These calculated values have been blurred a little, so none is exact.

Checked the approximate DFT-r2SCAN valence-band edge of GaAs above that of Ge for the interface of GaAs on Ge(110) and got about -0.66 eV.
In the case of the N–vacancy complex (N_{O}–V_{O}) in o-HfO₂ (Pca2₁, #29) (remark: a level of N_O–v_O may be missing), the binding energy E_b (energy cost of separating the pair) for (N_{O}–V_{O})′ from N_{O}′ + V_{O}× from approximate DFT-HSE06 is about -0.14 eV.
Note that the approximate DFT-r2SCAN change in the band discontinuities (GaAs minus germanium) for Si_Ge at the GaAs/Ge(001) heterointerface (impurity sheet density 1.55×10¹⁴ cm⁻²) is about -0.03 eV.
Modelling S_Si on the film side of the a-Ti₀.₅₀(Si,Ge)0.50/Si₀.₅Ge₀.₅ contact (wide sample 3, site 7, neighbors: 7 Ti + 2 Ge + 1 Si) with approximate r²SCAN (VASP, relaxed), one finds that the shift in the Schottky barrier for electrons is -0.2 eV.
The table lists the approximate HSE06+SOC conduction-band edge of Hg₀.₆₈₇₅Zn₀.₃₁₂₅S₀.₆₈₇₅Te₀.₃₁₂₅ above that of CdS₀.₈₇₅Se₀.₁₂₅ for CdS0.875Se0.125/Hg0.6875Zn0.3125S0.6875Te0.3125 on InP(001) as about -0.4 eV.
With exchange and correlation described by approximate r²SCAN (Ansatz, unrelaxed, k points: 2, spin orbit: False), the impurity segregation energy from the bulk for the antimony interstitial at site 1 (4 Ti and 5 Si neighbours) in an amorphous Ti₀.₅₀Si₀.₅₀ contact layer on silicon (sample 23) is 0.14 eV.
